Wherever a method is named below, the value is a machine-learned estimate of what it would give, not a calculation or measurement. Some random noise has been added.

With the ML-estimated r2SCAN functional, the dopant segregation energy (positive if the dopant prefers the semiconductor interior to every interface site) for an extra F atom between lattice sites at the interface that Si(111) forms with VIr (remark: an idealized interface) works out to -1.9 eV.
With ML-estimated r2SCAN, the segregation energy (energy change on moving the dopant from inside the semiconductor to its most stable interface site) for substitutional Sn at the interface of Si(110) with an overlayer of Er3Si5 (remark: an idealized interface) is -0.5 eV.
Modelling a single Sn atom replacing Ge at the buried interface of ScRu-covered Ge(001) (remark: an idealized interface) with ML-estimated r2SCAN, one finds that the interfacial segregation energy is about 0.0 eV.
Result for N substituting for Si placed at the amorphous Hf0.6Mg0.4O1.6-on-Si(001) interface (remark: an idealized interface; a learned potential made the glass), ML-estimated r2SCAN level, best-site segregation energy (interface minus semiconductor interior): about -1.6 eV.
Going by ML-estimated r2SCAN, the interface segregation energy (referenced to the dopant inside the semiconductor, negative if the best interface site attracts it) for the WSi2 (MoSi2 type)/Ge(001) interface with an interstitial Fe atom (remark: an idealized interface) should be -3.4 eV.
If you need the interfacial segregation energy (energy at the preferred interface site, taking the semiconductor interior as zero) for an extra B atom between lattice sites at the interface of Si(001) with an overlayer of amorphous Ta0.9Nb0.1O2.5 (remark: an idealized interface; a learned potential made the glass), ML-estimated r2SCAN gives -2.9 eV.
The entry for a single Ti interstitial at the interface between Ir2Si and Si(110) (remark: an idealized interface) records the ML-estimated r2SCAN best-site segregation energy as about -2.7 eV.
Turning to the P_Ge substitutional defect at the buried interface of GdSi-covered Ge(001) (remark: an idealized interface), the ML-estimated r2SCAN energy of segregation (dopant at the optimal interface site minus dopant in the semiconductor) amounts to -3.24 eV.
Modelling Ga occupying one Si site at the interface of Ti3Pt5 on Si(111) (remark: an idealized interface) with ML-estimated r2SCAN, one finds that the segregation energy per dopant atom is -0.9 eV.
Note on H at an interstitial site at the interface of Pt3Ga (relaxed from COD 1523390) on Si(001) (remark: an idealized interface): interface segregation energy (lowest-energy interface site minus semiconductor bulk site) with ML-estimated r2SCAN is -1.4 eV.
Here the interfacial segregation energy (energy at the preferred interface site, taking the semiconductor interior as zero) for one Cl atom in an interstitial position placed at the MoIr3-on-SiGe(001) interface (remark: an idealized interface) is given by ML-estimated r2SCAN as -2.65 eV.
